Ir$_4$Nb$_3$Ge$_2$Si$_2$ in Immm by ML-r2SCAN → imaginary part of the dielectric function at 633 nm 23.8
YbCu2As2 in I4/mmm by ML-r2SCAN → imaginary part of the dielectric function at 633 nm 13.8
W$_2$V$_2$C$_3$ in C2/m by ML-r2SCAN → imaginary part of the dielectric function at 633 nm 23.4
Nb$_4$ZrHf$_6$B$_{10}$ in P6/mmm by ML-r2SCAN → imaginary part of the dielectric function at 633 nm 20.2
Pt$_3$ZnBa$_4$O$_{12}$ in Im-3m by ML-r2SCAN → imaginary part of the dielectric function at 633 nm 1.9
AuMg$_3$Te$_6$ in R3 by ML-r²SCAN+rVV10 → imaginary part of the dielectric function at 633 nm 5.4
TaMnZnC in P-3m1 by ML-r2SCAN → imaginary part of the dielectric function at 633 nm 21.0
Sn$_2$Y$_4$PTe in P2/m by ML-r²SCAN+rVV10 → imaginary part of the dielectric function at 633 nm 10.0
Ga$_6$Pd$_5$Rh in Cmmm by ML-r2SCAN → imaginary part of the dielectric function at 633 nm 7.6
In$_2$USb$_6$N in P3m1 by ML-r²SCAN+rVV10 → imaginary part of the dielectric function at 633 nm 24.6
Co$_8$Ir in I4/mmm by ML-r2SCAN → imaginary part of the dielectric function at 633 nm 24.3
GaBi$_3$Pd$_4$Ba$_2$ in P-4m2 by ML-r²SCAN+rVV10 → imaginary part of the dielectric function at 633 nm 9.3
Nb$_4$TaBr in P-3m1 by ML-r2SCAN → imaginary part of the dielectric function at 633 nm 22.2
Hf3Cu2Ga in P4bm by ML-r2SCAN → imaginary part of the dielectric function at 633 nm 21.2
TbSmMnSi$_4$Rh$_3$ in P-4m2 by ML-r2SCAN → imaginary part of the dielectric function at 633 nm 16.2
CrCoRh4Ga2 in P4/mmm by ML-r2SCAN → imaginary part of the dielectric function at 633 nm 28.9
Sn$_3$Cu$_2$Ca in Cmcm by ML-r2SCAN → imaginary part of the dielectric function at 633 nm 24.8
In$_3$AgPt$_4$Ca$_2$ in P-4m2 by ML-r2SCAN → imaginary part of the dielectric function at 633 nm 13.5
BaZn9Cu2Ru3 in F-43m by ML-r2SCAN → imaginary part of the dielectric function at 633 nm 19.2
Ga$_2$Ni$_5$Ge$_2$Pt$_5$ in P-3m1 by ML-r2SCAN → imaginary part of the dielectric function at 633 nm 20.2
Li$_4$Mg in P3m1 by ML-r2SCAN → imaginary part of the dielectric function at 633 nm 1.2
Au$_5$Fe in P-62m by ML-r2SCAN → imaginary part of the dielectric function at 633 nm 17.2
GaTaTiC in P-6m2 by ML-r2SCAN → imaginary part of the dielectric function at 633 nm 18.1
RhPdAl in P63/m by ML-r2SCAN → imaginary part of the dielectric function at 633 nm 22.7
ordered Mg$_{0.5}$Zn$_{0.5}$Sc$_2$ in R3m by ML-r2SCAN → imaginary part of the dielectric function at 633 nm 17.0
In$_2$PtHf in P4/mmm by ML-r2SCAN → imaginary part of the dielectric function at 633 nm 21.3
CuPtLa in Pnma by ML-r2SCAN → imaginary part of the dielectric function at 633 nm 15.1
ordered Ta$_{0.2}$Nb$_{0.8}$ in I4/m by ML-r2SCAN → imaginary part of the dielectric function at 633 nm 15.6
Zr$_2$ZnPd$_4$Ag in R-3m by ML-r2SCAN → imaginary part of the dielectric function at 633 nm 9.3
IrOsBaB$_2$ in Cccm by ML-r2SCAN → imaginary part of the dielectric function at 633 nm 10.1
Ir$_4$BiC$_4$N$_4$ in C2/m by ML-r2SCAN → imaginary part of the dielectric function at 633 nm 8.9
Y$_4$AsTe$_3$ in I4/mmm by ML-r2SCAN → imaginary part of the dielectric function at 633 nm 2.6